Y4H5C4BrO3 (P21/c) by ML-DFT-r2SCAN => K0 64 GPa
amorphous Zr61W39 oxynitride with 47% N by ML-r2SCAN+rVV10 (remark: a learned potential made the glass) => formation energy -2.21 eV per atom
MgRuO3 (R3c, #161) by an ML model of an optimally tuned hybrid with spin-orbit coupling => estimated bandgap 1.32 eV
Li24Hf3Re2SiO24 (P-1, #2) by ML-DFT-r2SCAN => E_f -2.38 eV per atom
C12H13B2N (P-1, #2) by ML-DFT-r2SCAN => static εr 3.70
Ti2PdIn (I4/mmm, #139) by ML-DFT-r2SCAN => plasma energy ħω_p 3.49 eV
amorphous La89Ti11 oxynitride with 32% N by ML-r2SCAN+rVV10 (remark: a learned potential made the glass) => formation energy -2.91 eV per atom
amorphous Sn57Ge27Zn10Si6 oxide by ML-r2SCAN+rVV10 (remark: a learned potential made the glass) => Young modulus 102 GPa
MgYKO4 (C2/m, #12) by ML-r2SCAN+U => me* 1.23 m_e
amorphous Mo71Pd29 by ML-DFT-r2SCAN (remark: a learned potential made the glass) => volumetric mass density 10.48 g/cc
amorphous SiO2/HfO2 gate stack with 50% Li–50% Zr oxide dipole layer by ML-DFT-r2SCAN (remark: a learned potential made the glass; this method failed a lab check; the HfO2 is largely crystalline) => shift in threshold voltage -0.561 V
BaVSi3O9 (Cc, #9) by ML-r2SCAN+U => me* 18.6 m_e
Sr2CoTaO6 (Fm-3m, #225), (100) face, from the bulk band edges by ML-DFT-HSE06 => E_vac − E_VBM 5.98 eV
Al3Zr10N16 (R-3m, #166) by ML-DFT-r2SCAN => plasma energy ħω_p 1.84 eV
Ni5B3 (Amm2, #38) by ML-DFT-r2SCAN => E_f -0.24 eV per atom
glassy S50Sb10Te40 by ML-r2SCAN+D3 (remark: a learned potential made the glass) => formation energy 0.02 eV per atom